Estimated by a model fitted to DFT

Crystal & System & Method & Remark & Result \\
\hline
Sc2O3 & -1 state of diffusing B interstitials, bixbyite & estimated r2SCAN & - & long-range migration barrier 1.68 eV \\
orthorhombic Si2N2O & F on N's site next to O on Si's site & ML-predicted HSE06 & shallow levels aren't counted & +2/+1 level relative to the VBM 1.84 eV \\
ZB GaAs & complex of Sc on the Ga sublattice and an empty As lattice site at nearest-neighbour separation & ML-predicted HSE06 & shallow levels aren't counted & +1/-1 charge-state transition energy above the VBM 0.72 eV \\
AlN & Co in interstitial configuration, q = +3, wurtzite & estimated r2SCAN & - & energy barrier for diffusion (excluding formation) 2.66 eV \\